{"compound": "Na5F7", "space_group": "P-1", "method": "ML-r2SCAN", "elastic constant (C13) [GPa]": 25}
{"compound": "La3As4", "space_group": "Cm", "method": "ML-r2SCAN+rVV10", "elastic constant (C13) [GPa]": 40}
{"compound": "La6Y2U4SeS3", "space_group": "P2/c", "method": "ML-r2SCAN+rVV10", "elastic constant (C13) [GPa]": 38}
{"compound": "AuHfF5", "space_group": "C2/c", "method": "ML-r2SCAN+U", "elastic constant (C13) [GPa]": 34}
{"compound": "CaTi4Mn4Bi7O24", "space_group": "P-1", "method": "ML-r2SCAN+U", "elastic constant (C13) [GPa]": 63}
{"compound": "Sr2VO2Br5", "space_group": "P-1", "method": "ML-r2SCAN", "elastic constant (C13) [GPa]": 15}
{"compound": "Mn3Ag21Pd16", "space_group": "P-3m1", "method": "ML-r2SCAN", "elastic constant (C13) [GPa]": 90}
{"compound": "Sb6GeO8(PO4)2", "space_group": "C2/m", "method": "ML-r2SCAN", "elastic constant (C13) [GPa]": 23}
{"compound": "Ba2Pt4Ga3Ag", "space_group": "P-4m2", "method": "ML-r2SCAN", "elastic constant (C13) [GPa]": 85}
{"compound": "Y6SnAs2Se3", "space_group": "C2/m", "method": "ML-r2SCAN+rVV10", "elastic constant (C13) [GPa]": 48}
{"compound": "Mg3Fe(BO3)3", "space_group": "R-3", "method": "ML-r2SCAN+U", "elastic constant (C13) [GPa]": 85}
{"compound": "La2Rh3PdGa4", "space_group": "P-4m2", "method": "ML-r2SCAN", "elastic constant (C13) [GPa]": 111}